Estimated by a model fitted to DFT

P6/mmm TiB2(10-11) on Ia-3 In2O3(110) | surrogate r2SCAN+rVV10 (remark: this method failed a lab check: work of separation) | W_sep: 2.76 J m-2
Cu(110)/BaSrTi₂O₆(100) [perovskite (110)] interface | surrogate r2SCAN+rVV10 (remark: this method failed a lab check: work of separation) | W_sep: 1.04 J m-2
V₃S(100)/NbPd₃(101) interface | surrogate r2SCAN+rVV10 | W_sep: 4.27 J m-2
PtGe₂(010)/CaH₂(011) interface | surrogate r2SCAN+rVV10 (remark: this method failed a lab check: work of separation) | W_sep: 1.32 J m-2
ZrMo₂O₈(201̄)/AlP(111)A interface | surrogate r2SCAN+rVV10 | W_sep: 1.98 J m-2
Ti₂O₃(112̄0)/NdTe(100) interface | surrogate r2SCAN+rVV10 | W_sep: 1.31 J m-2
TiSi₂(001) (Fddd)/GeSb₂Te₄(0001) interface | surrogate r2SCAN+rVV10 (remark: this method failed a lab check: work of separation) | W_sep: 1.22 J m-2
Co₂AlSi₂(0001)/Ru₂Si(010) interface | surrogate r2SCAN+rVV10 | W_sep: 3.8 J m-2
monoclinic MoO₂(101̄)/ZnTe(110) interface | surrogate r2SCAN+rVV10 (remark: this method failed a lab check: work of separation) | W_sep: 0.32 J m-2
YMg(100)/PrMg(110) interface | surrogate r2SCAN+rVV10 | W_sep: 1.72 J m-2
La₂BiO₂(103)/Al(110) interface | surrogate r2SCAN+rVV10 | W_sep: 1.27 J m-2
Fd-3m LiGa(110) on P63/mcm Y5Ge3(10-10) | surrogate r2SCAN+rVV10 | W_sep: 1.79 J m-2
Pd(111)/PbSe(111) interface | surrogate r2SCAN+rVV10 (remark: this method failed a lab check: work of separation) | W_sep: 1.4 J m-2
Ta₂GaC(0001)/HoTl(110) interface | surrogate r2SCAN+rVV10 | W_sep: 3.25 J m-2
TaP(103)/Y₄C₅(010) interface | surrogate r2SCAN+rVV10 | W_sep: 2.37 J m-2
interface between K(110) and TiO2-ended BaTiO₃(001) | surrogate r2SCAN+rVV10 (remark: this method failed a lab check: a work of adhesion's change between two substrates) | W_sep: 1.3 J m-2
Cmcm BaPd(010) on F-43m HfPdSn(110) | surrogate r2SCAN+rVV10 (remark: this method failed a lab check: work of separation) | W_sep: 1.78 J m-2
Co₂AlSi₂(0001)/SnS(100) interface | surrogate r2SCAN+rVV10 (remark: this method failed a lab check: work of separation) | W_sep: 0.59 J m-2
Ti₃O(0001)/Ni₂Si(001) interface | surrogate r2SCAN+rVV10 | W_sep: 4.89 J m-2
KBr(110)/BaZnOS(110) interface | surrogate r2SCAN+rVV10 | W_sep: 0.68 J m-2
ZrC(100)/W₅Si₃(100) interface | surrogate r2SCAN+rVV10 | W_sep: 3.28 J m-2
LaRh(001)/HoS(100) interface | surrogate r2SCAN+rVV10 | W_sep: 1.49 J m-2
Pb(001) on B-ended YB2(0001) (aluminium diboride structure) | surrogate r2SCAN+rVV10 (remark: this method has passed no lab check, and failed one on pairs that react) | W_sep: 2.2 J m-2
GdGaO₃(100)/Tm₂O₃(110) interface | surrogate r2SCAN+rVV10 | W_sep: 1.97 J m-2